Machine-learning estimates for real and hypothetical materials.

| compound | symmetry | case | functional | remark | result |
|---|---|---|---|---|---|
| Th5IrSiAs3 | Imm2 | (105) surface | ML-r²SCAN+rVV10 | - | specific surface energy 1.27 J/m2 |
| AuGa2 | Fm-3m | - | ML-r²SCAN | - | room-temperature resistivity 11.0 μΩ cm |
| Al2Cu(SO4)2(IrO3)2 | P-1, #2 | calculated at 300 K | ML-r²SCAN | - | lattice thermal conductivity κ_pure of isotopically pure material 5.0 W/(m·K) |
| amorphous titanium silicon yttrium oxynitride (Ti0.35Si0.34Y0.31O1.274N0.381) | - | - | ML-r²SCAN | a learned potential made the glass | formation energy per atom -2.79 eV per atom |
| BaNa8Hf4Sn3Te16 | Fdd2 | - | ML-r²SCAN | - | r2SCAN-calculated ε_inf 8.7 |
| a-Nb0.52S0.32Te0.16 | - | - | ML-r²SCAN+rVV10 | a learned potential made the glass | Young's modulus of elasticity 86 GPa |
| Ba3Sr2Th5As10 | I-4, #82 | temperature: 300 | ML-r²SCAN+rVV10 | - | direction-averaged phonon thermal conductivity of the isotopically pure crystal at room temperature from the Boltzmann transport equation with r2SCAN 2.64 W/(m·K) |
| Ra6Ga2N6H3F | P-1, #2 | - | ML-SCAN | - | ΔE_f -0.87 eV per atom |
| AgBiMo2O8 | I-4 | - | ML-r²SCAN | - | total (electronic + ionic) dielectric constant 43.0 |
| AgBiNiF6 | P-31c | - | ML-HSE06 | - | high-frequency relative permittivity 2.59 |
| Ba7GaTe4V4O24 | C2, #5 | - | ML-HSE06 | - | estimated E_g 2.34 eV |
| ScGaSnS5 | Amm2 | - | ML-r²SCAN+rVV10, without spin-orbit coupling, averaged at 300 K, over all directions | - | average effective mass of holes 1.06 mₑ |
| Ni2V3PuO12 | R-3m, #166 | - | ML-HSE06 | - | estimated E_g 2.63 eV |
| Fe5GaCo2 | I4/mmm, #139 | - | ML-r²SCAN, quasi-harmonic to first order | - | r²SCAN orientation-averaged coefficient of linear thermal expansion at room temperature 10.0 ppm/°C |
| R-3m B6As(0001) on Fd-3m ZnGa2O4(111) | - | - | ML-r²SCAN+rVV10 | this method failed a lab check | ideal work of separation 3.15 J/m2 |
| K3NaGe4O6 | R3, #146 | - | ML-r²SCAN | - | total (electronic + ionic) dielectric constant 9.1 |
| (001)-oriented PbSn3O8 surface | C222, #21 | - | ML-r²SCAN+rVV10 | - | valence band maximum below the vacuum level 7.33 eV |
| Rb2Cu4S3 | C2/m, #12 | neutral vacancy on the copper sublattice, μ_Cu at the Cu-rich limit | ML-r²SCAN | - | formation energy -0.34 eV |
| AuC12F23 | P1, #1 | - | ML-r²SCAN | - | ΔE_f -1.26 eV per atom |
| Re | P63/mmc, #194 | dilute solid solution of titanium | ML-r²SCAN | - | solution energy E_sol (elemental solute reference) -0.52 eV |
| Fd-3m Si(110) on I-42d CdGeAs2(100) | - | - | ML-r²SCAN+rVV10 with HSE06 band edges | - | valence band offset of Si with respect to CdGeAs2 -0.20 eV |
| iron(110)/nickel disilicide (110) (fluorite type) | - | - | ML-r²SCAN+rVV10 | this method failed a lab check | ideal work of separation 4.00 J/m2 |
| Ca5(PO4)3F | P63/m, #176 | diffusion of interstitial calcium, ion charge: 2, path: the easiest | ML-r²SCAN on a learned potential's paths | - | diffusion barrier 1.19 eV |
| Sr3Sc3Ge2SbO14 | P321, #150 | - | ML-DD-r²SCANH with spin-orbit coupling | - | estimated E_g 7.00 eV |
| (20-21)-oriented GeRu3 surface | P63/mmc, #194 | - | ML-r²SCAN | - | specific surface energy 1.82 J/m2 |
| Mg2Si2SbP3 | I222, #23 | - | ML-r²SCAN | - | bulk modulus K 66 GPa |
| Ti9Se2(010) (Pbam)/mercuric fluoride (100) (Fm-3m) interface | - | - | ML-r²SCAN+rVV10 with HSE06 band edges | this method failed a lab check | n-type barrier height -0.10 eV |
| YCuF5 | C2/c, #15 | - | ML-r²SCAN | - | estimated E_g 1.63 eV |
| Mg7VO8 | Pmmm | - | ML-r²SCAN+U | - | elastic shear modulus 133 GPa |
| KCu3Hf2O6 | C2/m | - | ML-r²SCAN | - | elastic shear modulus 38.2 GPa |
| Ca2Mo3O8 | P63mc, #186 | V_{Mo} migration, ion charge: 2, path: the easiest | ML-HSE06 on a learned potential's paths | - | diffusion barrier 1.36 eV |
| Mg3BeS4 | P-43m | (100) surface | ML-r²SCAN+rVV10 | - | specific surface energy 0.96 J/m2 |